Approximate values: calculated results with some random noise added.

This section concerns the complex formed by a Si dopant on a Hf site and a F interstitial defect in monoclinic HfO2 (remark: some electrons of Si_Hf–F_i(-3) may be the host's own; Si_Hf–F_i can rearrange into a lower defect), whose transition level ε(3−/1−) measured from the VBM in approximate PBE0 is about 5.43 eV.
Note on ML WSSe (S side down) on an Ir (100) electrode (remark: this method failed a lab check: a barrier's change between two contacts, against spectra): Schottky barrier to the conduction band with approximate r2SCAN+rVV10 with HSE06 band edges is 1.0 eV.
Estimated (0 0 1) in-plane migration barrier for B migration by the vacancy mechanism in AlN (P63mc, wurtzite, on Al's site, paired with a vacancy of Al, charge -3) (approximate r²SCAN): about 1.71 eV.
Checked the approximate HSE06 binding energy of the complex (> 0 is attractive) for neutral pair from neutral constituents for the complex formed by a Mg dopant on an Al site and a Sr dopant on a La site in rhombohedral LaAlO3 and got about -0.13 eV.
In the approximate HSE06 description of the complex formed by a Ge dopant on a Ga site and an In dopant on a Ga site in wurtzite GaN, the binding energy of the complex (> 0 is attractive) for neutral pair from neutral constituents is -0.2 eV.
Turning to migration of the Cu_{Zn}–V_{Zn} pair in zincblende ZnS (-3 charge state) (remark: The guest and the vacancy have formal charges of one sign, so they may repel, and be kept together only by the definition), the approximate HSE06 maximum saddle-point energy of jumps in which the solute moves amounts to about 1.0 eV.
Modelling the gallium impurity occupying silicon site 1 in plane 4, surrounded by 4 Si, at an amorphous Zr0.50Si0.50 contact on silicon (sample 1) with approximate r2SCAN (VASP, relaxed), one finds that the ΔΦBn is 0.8 eV.
Approximate HSE06 puts the transition level ε(4−/0) measured from the VBM for Mg on Ti's site next to a vacancy of Sr in tetragonal SrTiO3 (I4/mcm) (remark: sensitive to the host's soft mode; the perfect host can distort, which the reference lacks; the host may rearrange around Mg_Ti–v_Sr(0); Mg_Ti–v_Sr(-4) may not be converged) at about 0.7 eV.
The approximate r²SCAN result for the upper limit on E_mig for 3D diffusion of migration of the Mg_{Ti}–V_{Ti} pair in hcp Ti is 0.5 eV.
